Rough figures, taken from calculations and perturbed at random.

As for Fe incorporated on Ga or In sites at the In0.5Ga0.5P/GaAs(001) heterojunction interface (1.56×10¹⁴/cm²), the segregation energy (from the interior of In0.5Ga0.5P) with approximate r2SCAN comes out at about 0.0 eV.
For the complex formed by a hafnium atom occupying a silicon lattice site and a silicon monovacancy in β-silicon nitride (#176) (remark: the host may rearrange around Hf_Si–v_Si(-2); Hf_Si–v_Si(-4) may not be converged; Hf_Si–v_Si can rearrange into a lower defect), we find the approximate PBE0 transition level above valence band (-2/-4) to be about 3.27 eV.
The approximate r2SCAN functional places the transition level above valence band (+2/0) for a vacancy of O next to a vacancy of O in α-SnO (P4/nmm) at about 0.11 eV.
Approximate r2SCAN puts the lowest energy found relative to the nearest pair (charge +2, 3.79 Å apart) for the complex formed by a fluorine atom occupying an oxygen lattice site and an indium atom occupying a zinc lattice site in wurtzite zinc(II) oxide (#186) at -0.23 eV.
Method: approximate r2SCAN+rVV10 with HSE06 band edges; property: valence offset (film less substrate); structure: Fdd2 Ba3P4(110) on R-3m CuFeO2(01-12); value: 0.7 eV.
